Rough figures, taken from calculations and perturbed at random

- ordered Hf0.5Zr0.5O2 (space group Pc), pair made of an Al atom occupying a Zr lattice site and a Ti atom occupying a Hf lattice site (Al_Zr–Ti_Hf), ordered alloy phase: approximate HSE06 (remark: the host may rearrange around Al_Zr–Ti_Hf(+1)) transition level above valence band (+1/0) 0.59 eV